# Machine-learning estimates for real and hypothetical materials (not calculations)

When the (001) tetragonal Sn₂Ra₃O₇ surface in #139 (from the bulk band edges) is calculated with ML-DFT-HSE06, the ionization potential is 4.50 eV. We ran ML-DFT-HSE06 on the (12̄0) trigonal BaI₂O₆ surface in #147 (from the bulk band edges) and found that its ionization potential is 7.47 eV. We ran ML-DFT-r2SCAN on the (213̄1) trigonal NiTi₈Mg₇O₂₄ surface in #162 (from the bulk band edges) and found that its ionization potential is 6.91 eV. When the (100) monoclinic ErTlCl₄ surface in #13 (from the bulk band edges) is calculated with ML-r2SCAN+rVV10 (remark: 4f levels left out), the ionization potential is 6.60 eV. We ran ML-DFT-r2SCAN on the (210) tetragonal Sn₂PtNiTh₂ surface in #115 (from the bulk band edges) and found that its ionization potential is 3.96 eV. We ran ML-DFT-r2SCAN on the (0001) rhombohedral TcSn₂La₁₂SrO₂₄ surface in #148 (from the bulk band edges) and found that its ionization potential is 3.21 eV. We ran ML-DFT-HSE06 on the (001) tetragonal TlSF surface in #129 (from the bulk band edges) and found that its ionization potential is 5.44 eV. When the (010) monoclinic BaMnAsO₄F surface in #9 (from the bulk band edges) is calculated with ML-DFT-HSE06, the ionization potential is 6.30 eV. We ran ML-DFT-r2SCAN on the (112̄0) trigonal V₂Al₂PtTe₇ surface in #156 (from the bulk band edges) and found that its ionization potential is 4.94 eV. When the (102) surface of LiMg2InSe4 in I-42m (from the bulk band edges) is calculated with ML-r2SCAN+rVV10, the ionization potential is 6.45 eV. When the (010) triclinic Ti₃Na₂Rb₂S₁₄ surface in #2 (from the bulk band edges) is calculated with ML-DFT-HSE06, the ionization potential is 4.97 eV. We ran ML-DFT-HSE06 on the (111̄) monoclinic Ba₂KGeO₅ surface in #6 (from the bulk band edges) and found that its ionization potential is 5.00 eV. We ran ML-DFT-r2SCAN on the (101̄) monoclinic NiCuNb₄Ta₄O₂₂ surface in #12 (from the bulk band edges) and found that its ionization potential is 6.86 eV. When the (101) orthorhombic Ac₂OSe₂ surface in #62 (from the bulk band edges) is calculated with ML-r2SCAN+rVV10, the ionization potential is 5.65 eV. We ran ML-DFT-r2SCAN on the (011) surface of Na2RhS3 in P212121 (from the bulk band edges) and found that its ionization potential is 4.48 eV. We ran ML-DFT-HSE06 on the (001) monoclinic NbTmSr₂O₆ surface in #14 (from the bulk band edges) (remark: 4f levels left out) and found that its ionization potential is 5.89 eV. We ran ML-DFT-HSE06 on the (100) surface of SrBiO(BO3) in Pnma (from the bulk band edges) and found that its ionization potential is 7.17 eV. When the (101̄) monoclinic C₁₅H₁₀O₆Zn surface in #13 (from the bulk band edges) is calculated with ML-DFT-HSE06, the ionization potential is 6.51 eV. We ran ML-DFT-HSE06 on the (001) surface of Sr3P2O8 in C2/c (from the bulk band edges) and found that its ionization potential is 6.01 eV. We ran ML-DFT-HSE06 on the (001) surface of C5K6O6Pu in P21/c (from the bulk band edges) and found that its ionization potential is 2.97 eV. When the (001) surface of Bi2HfTe5 in Pnma (from the bulk band edges) is calculated with ML-DFT-HSE06, the ionization potential is 5.24 eV. We ran ML-DFT-r2SCAN on the (101̄0) hexagonal AuSCN surface in #186 (from the bulk band edges) and found that its ionization potential is 5.88 eV. When the (112̄) monoclinic Sr₂CoV₂O₈ surface in #14 (from the bulk band edges) is calculated with ML-r2SCAN+U, the ionization potential is 6.69 eV. We ran ML-DFT-r2SCAN on the (102) chalcopyrite ZnGeN₂ surface (from the bulk band edges) and found that its ionization potential is 6.27 eV. When the (010) monoclinic OsSbS surface in #14 (from the bulk band edges) is calculated with ML-DFT-r2SCAN, the ionization potential is 5.18 eV. When the (112̄0) trigonal PdCaTeO₆ surface in #149 (from the bulk band edges) is calculated with ML-DFT-HSE06, the ionization potential is 8.54 eV. We ran ML-DFT-HSE06 on the (010) monoclinic SnMg₄O₅ surface in #14 (from the bulk band edges) and found that its ionization potential is 4.31 eV. We ran ML-DFT-r2SCAN on the (100) orthorhombic SrCN₂ surface in #62 (from the bulk band edges) and found that its ionization potential is 4.94 eV. We ran ML-DFT-r2SCAN on the (100) tetragonal B₂MoO₆ surface in #136 (from the bulk band edges) and found that its ionization potential is 8.31 eV. When the (110) orthorhombic ZnMgSiO₄ surface in #74 (from the bulk band edges) is calculated with ML-DFT-HSE06, the ionization potential is 7.17 eV. When the (010) surface of Ca2VN3 in C2/c (from the bulk band edges) is calculated with ML-DFT-HSE06, the ionization potential is 3.06 eV. When the (101) tetragonal TiCeLiO₄ surface in #129 (from the bulk band edges) is calculated with ML-r2SCAN+U, the ionization potential is 3.04 eV.